These calculated values have been blurred a little, so none is exact

According to approximate HSE06, the Ge-vacancy pair (GeGa–VGa) in wurtzite GaN (space group P6₃mc, no. 186) has a binding energy of the complex for Ge(Ga)⁺ + V(Ga)²⁻ → (Ge(Ga)–V(Ga))⁻ (> 0 is attractive) of 1.24 eV.

At the approximate HSE06 level, In on Ga's site next to interstitial Li in zinc-blende GaAs (space group F-43m) shows a binding energy of the complex for In(Ga)⁰ + Liᵢ⁺ → (In(Ga)–Liᵢ)⁺ (> 0 is attractive) of -0.12 eV.

At the approximate HSE06 level, the In-Zr pair (InGa–ZrGa) in beta-Ga₂O₃ (space group C2/m, no. 12) shows a binding energy of the complex for In(Ga)⁰ + Zr(Ga)⁺ → (In(Ga)–Zr(Ga))⁺ (> 0 is attractive) of 0.03 eV.

At the approximate HSE06 level, the Si-Sr pair (SiHf–SrHf) in ferroelectric orthorhombic HfO₂ (remark: the host may rearrange around Si_Hf–Sr_Hf(0)) shows a binding energy of the complex for neutral pair from neutral constituents (> 0 is attractive) of 1.68 eV.

According to approximate HSE06, F on O's site next to a vacancy of La in rhombohedral LaAlO3 (space group R-3c) has a binding energy of the complex for F(O)⁺ + V(La)⁻ → (F(O)–V(La))⁰ (> 0 is attractive) of 0.62 eV.

According to approximate HSE06, the vacancy-vacancy pair (VB–VN) in h-BN (space group P6₃/mmc, no. 194) (remark: the host may rearrange around v_B–v_N(+2); v_B can rearrange into a lower defect) has a binding energy of the complex for E_F at the VBM (> 0 is attractive) of 3.84 eV.

At the approximate r2SCAN level, vacancy-mediated In diffusion on the Ta sublattice in tantalum nitride (TaN) (space group P6̄m2, no. 187) (WC-type) shows an E_mig within the (0 0 1) plane of 4.29 eV.

At the approximate HSE06 level, the O-N pair (O(N)–Nᵢ) in w-AlN (remark: the host may rearrange around O_N–N_i(+1)) shows a donor ionization energy (+/0) of 3.64 eV.

At the approximate HSE06 level, Ar interstitial migration in copper oxide (Cu₂O) (space group Pn3̄m, no. 224) (cuprite, q = 0) shows a migration barrier in all three dimensions of 0.1 eV.

According to approximate r2SCAN, vacancy-mediated Sc diffusion on the Ge sublattice in GeO₂ (space group P4₂/mnm, no. 136) (rutile, q = -5) (remark: The guest and the vacancy have formal charges of one sign, so they may repel, and be kept together only by the definition) has a migration energy along [0 0 1] of 2.85 eV.

At the approximate HSE06 level, the La-W pair (LaZr–WHf) in hafnium zirconium oxide (HfZrO₄) (space group Pc, no. 7) (chemically ordered alloy) shows a binding energy of the complex for La(Zr)⁻ + W(Hf)⁰ → (La(Zr)–W(Hf))⁻ (> 0 is attractive) of -0.07 eV.

According to approximate HSE06, the Si-vacancy pair (SiZr–VO) in monoclinic ZrO₂ has a binding energy of the complex for Si(Zr)⁰ + V(O)²⁺ → (Si(Zr)–V(O))²⁺ (> 0 is attractive) of 1.14 eV.

According to approximate HSE06, the vacancy-vacancy pair (VO–VSi) in hafnon (HfSiO₄) (remark: the host may rearrange around v_O–v_Si(+1); v_O–v_Si can rearrange into a lower defect; v_Si can rearrange into a lower defect) has a binding energy of the complex for V(O)²⁺ + V(Si)⁻ → (V(O)–V(Si))⁺ (> 0 is attractive) of 4.55 eV.

According to approximate r2SCAN, He interstitial migration in Ir (space group Fm3̄m, no. 225) (fcc) has a migration barrier in all three dimensions of 0.67 eV.

According to approximate r2SCAN, Ar interstitial migration in SiO₂ (space group P3₂21, no. 154) (α-quartz, q = 0) has a migration energy along [0 0 1] of 0.34 eV.

According to approximate HSE06, the C-S pair (CSi–SSi) in diamond cubic Si has a binding energy of the complex for C(Si)⁰ + S(Si)⁺ → (C(Si)–S(Si))⁺ (> 0 is attractive) of 0.93 eV.

At the approximate HSE06 level, Cr migration by the interstitial mechanism in MgO (space group Fm-3m) (rock-salt, charge +3, unpaired electrons: 3) (remark: 1 of the search's elastic bands or relaxations gave no result, which could hide a lower path; In r2SCAN a form with the displaced host atom further from the guest, or the host further rearranged, lies up to 0.8 eV below the lowest compact form) shows a migration barrier in all three dimensions of 1.33 eV.

At the approximate r2SCAN level, Li interstitial migration in scandium oxide (Sc₂O₃) (space group Ia3̄, no. 206) (bixbyite, q = +1) shows a migration barrier in all three dimensions of 0.55 eV.

According to approximate HSE06, the P-vacancy pair (PSi–VSi) in zinc-blende SiGe (chemically ordered alloy) (remark: P_Si–v_Si(-3) can rearrange into a lower defect; P_Si–v_Si can rearrange into a lower defect; P_Si(+1) can rearrange into a lower defect) has a binding energy of the complex for P(Si)⁺ + V(Si)³⁻ + e⁻ → (P(Si)–V(Si))³⁻ (> 0 is attractive) of 0.92 eV.

At the approximate HSE06 level, Zn on In's site next to Zn on In's site in zinc-blende InP (space group F-43m) (remark: the host may rearrange around Zn_In–Zn_In(0)) shows a binding energy of the complex for neutral pair from neutral constituents (> 0 is attractive) of 0.52 eV.

At the approximate HSE06 level, the B-S pair (BGe–SGe) in diamond-cubic Ge shows a (+/0) donor level above the valence band of 0.09 eV.

According to approximate HSE06, the Mg-O pair (Mg(Si)–Oᵢ) in β-Si₃N₄ (space group P6₃/m, no. 176) (remark: Mg_Si–O_i(0) can rearrange into a lower defect; Mg_Si–O_i can rearrange into a lower defect) has a binding energy of the complex for Mg(Si)⁰ + Oᵢ⁰ → (Mg(Si)–Oᵢ)⁰ (> 0 is attractive) of 1.43 eV.

At the approximate HSE06 level, the B-P pair (BC–PC) in 4H-SiC shows a binding energy of the complex for neutral pair from neutral constituents (> 0 is attractive) of 2.5 eV.

At the approximate HSE06 level, Cu on Zn's site next to F on O's site in wurtzite ZnO (space group P63mc) shows a binding energy of the complex for Cu(Zn)⁰ + F(O)⁺ + e⁻ → (Cu(Zn)–F(O))⁰ (> 0 is attractive) of 0.71 eV.